Surrogate-model predictions

We ran ML-predicted HSE on the boron–boron complex (B$_{Ga}$–B$_{Ga}$) in alpha-GaN and found that its pairing energy for B$_{Ga}^{0}$ + B$_{Ga}^{+1}$ → (B$_{Ga}$–B$_{Ga}$)$^{+1}$ (energy released on pairing) is 0.51 eV.

When Sn on In's site next to interstitial Co in zinc-blende InP (F-43m) is calculated with ML-estimated HSE, the pairing energy for neutral defects (energy released on pairing) is -0.31 eV.

We ran estimated HSE on Al on Si's site next to Ge on C's site in 4H-SiC (P63mc) and found that its pairing energy for neutral defects (energy released on pairing) is 0.89 eV.

We ran surrogate HSE on the carbon–cadmium complex (C$_{Zn}$–Cd$_{Zn}$) in zincblende ZnS (F$\bar{4}$3m, #216) and found that its pairing energy for E$_F$ at midgap (energy released on pairing) is 0.44 eV.

When the lithium–phosphorus complex (Li$_{Ca}$–P$_{Ca}$) in α-CaF$_2$ is calculated with ML-predicted HSE, the pairing energy for Li$_{Ca}^{0}$ + P$_{Ca}^{+3}$ → (Li$_{Ca}$–P$_{Ca}$)$^{+3}$ (energy released on pairing) is 0.7 eV.

We ran surrogate HSE on the carbon–chromium complex (C$_{i}$–Cr$_{i}$) in diamond cubic Si (Fd$\bar{3}$m, #227) and found that its pairing energy for neutral defects (energy released on pairing) is 2.21 eV.

When the beryllium–oxygen complex (Be$_{In}$–O$_{i}$) in bixbyite In$_2$O$_3$ (Ia$\bar{3}$, #206) is calculated with estimated HSE, the pairing energy for Be$_{In}^{-1}$ + O$_{i}^{0}$ → (Be$_{In}$–O$_{i}$)$^{-1}$ (energy released on pairing) is 0.8 eV.

When a vacancy of Al next to a vacancy of Al in α-Al2O3 (R-3c) is calculated with estimated HSE, the pairing energy for V$_{Al}^{+1}$ + V$_{Al}^{+2}$ → (V$_{Al}$–V$_{Al}$)$^{+3}$ (energy released on pairing) is 0.38 eV.

We ran ML-predicted HSE on the rhenium–zirconium complex (Re$_{Hf}$–Zr$_{Hf}$) in o-HfO$_2$ (Pca2$_1$, #29) and found that its pairing energy for Re$_{Hf}^{-3}$ + Zr$_{Hf}^{0}$ → (Re$_{Hf}$–Zr$_{Hf}$)$^{-3}$ (energy released on pairing) is 0.13 eV.

We ran ML-estimated HSE on the silicon–sodium complex (Si$_{Y}$–Na$_{i}$) in cubic Y$_2$O$_3$ (Ia$\bar{3}$, #206) and found that its pairing energy for Si$_{Y}^{-2}$ + Na$_{i}^{-1}$ → (Si$_{Y}$–Na$_{i}$)$^{-3}$ (energy released on pairing) is 1.42 eV.

When the boron–oxygen complex (B$_{Si}$–O$_{i}$) in α-quartz SiO$_2$ (P3$_2$21, #154) is calculated with ML-predicted HSE, the pairing energy for B$_{Si}^{-1}$ + O$_{i}^{-2}$ → (B$_{Si}$–O$_{i}$)$^{-3}$ (energy released on pairing) is -1.65 eV.

When the hafnium–magnesium complex (Hf$_{Zn}$–Mg$_{In}$) in InGaZnO$_4$ (P2/m, #10) (an ordered alloy) is calculated with estimated HSE, the pairing energy for neutral defects (energy released on pairing) is 3.21 eV.

When the chlorine–silicon complex (Cl$_{As}$–Si$_{Ga}$) in CuAu-I ordered InGaAs$_2$ (an ordered alloy) is calculated with ML-estimated HSE, the pairing energy for neutral defects (energy released on pairing) is 0.26 eV.

We ran surrogate HSE on the phosphorus–chromium complex (P$_{As}$–Cr$_{i}$) in cubic BAs and found that its pairing energy for P$_{As}^{0}$ + Cr$_{i}^{+1}$ → (P$_{As}$–Cr$_{i}$)$^{+1}$ (energy released on pairing) is 0.23 eV.

When the gallium–zinc complex (Ga$_{Zn}$–Zn$_{i}$) in wurtzite ZnO (P6$_3$mc, #186) is calculated with surrogate HSE, the pairing energy for neutral defects (energy released on pairing) is -0.55 eV.

When C on S's site next to Ti on W's site in 2H-WS2 (P63/mmc) is calculated with ML-predicted HSE, the pairing energy for C$_{S}^{0}$ + Ti$_{W}^{-1}$ → (C$_{S}$–Ti$_{W}$)$^{-1}$ (energy released on pairing) is 0.2 eV.